Rough figures, taken from calculations and perturbed at random.

Density functional theory with approximate DFT-r2SCAN puts the upper bound on the migration barrier (in all three dimensions) for W migration by the interstitial mechanism in AlN (P63mc, wurtzite, charge +2, unpaired electrons: 2) at 2.4 eV.
[approximate r2SCAN (Ansatz, on a learned potential's structure, mesh ang: 24, spin orbit: True)] The segregation energy per defect for the W Σ5(310) grain boundary with O at interstitial site 1 is about -3.35 eV.
We consider an As_Si-O_i pair in 4H-silicon carbide, for which the approximate DFT-HSE06 binding energy (positive if they attract) (between neutral defects) is 0.25 eV.
Within the approximate HSE06+SOC approximation, the shift of the electron barrier for the Sb dopant occupying void site 3, surrounded by 4 Ti, 3 Ge and 3 Si atoms, in the film of amorphous-Ti0.50(Si,Ge)0.50-on-Si0.5Ge0.5 contact sample 17 takes the value -0.11 eV.
If you need the unrelaxed work of separation for the Al2O3–NbZr interface (remark: a learned potential made the glass), approximate DFT-r2SCAN gives about 3.23 J/m².
The shift of the electron barrier that approximate r2SCAN (VASP, relaxed, k points: 3) assigns to the Ge-site B impurity in the amorphous overlayer of the Ti0.50(Si,Ge)0.50/Si0.5Ge0.5 contact (wide sample #9, site #5, neighbors Ti ×2, Ge ×2, Si ×2) is about -0.1 eV.
The approximate DFT-r2SCAN segregation energy (from the interior of In0.25Ga0.75As) for F as an interstitial at the interface of In0.25Ga0.75As on GaAs(001) (1.56×10¹⁴ per cm²) is about -0.01 eV.
Our approximate DFT-r2SCAN estimate of the segregation energy (from the interior of In0.5Al0.5As) for Se replacing As at the interface between In0.5Al0.5As and the In0.5Ga0.5As(001) substrate (1.44×10¹⁴ per cm²) is about -0.13 eV.
As for the In0.5Ga0.5As/InP(001) heterojunction with an interfacial Cu interstitial (1.43×10¹⁴ per cm²), the segregation energy (from the interior of InP) with approximate DFT-HSE06 comes out at about -0.02 eV.
For a Mg_Ga-Zn_Ga pair in GaP (gallium phosphide), the binding energy (positive if they attract) (Mg_Ga(-1) + Zn_Ga(-1) → Mg_Ga–Zn_Ga(-2)) expected from approximate DFT-HSE06 is about -0.74 eV.
The table lists the approximate DFT-HSE06 transition level below conduction band (-2/-4) for a B_Be-B_Be pair in alpha-beryllium oxide (remark: the host may rearrange around B_Be–B_Be(-4); B_Be–B_Be(-4) may not be converged) as 1.57 eV.
For LaOBr on HfS2, we find the approximate r2SCAN+rVV10 with HSE06 band edges electron barrier from the lower sheet into the upper to be 2.00 eV.
At the approximate DFT-r2SCAN level, the unrelaxed work of separation for the HfSiO4–crystalline VW interface, interfacial oxygen 7 nm⁻² (remark: a learned potential made the glass) is 1.50 J/m².
Result for BiScO3/KNbO3 on KTaO3(001) (remark: this method failed a lab check: barrier for electrons), approximate dielectric-dependent hybrid+SOC level, electron barrier from the first layer into the second: -1.20 eV.
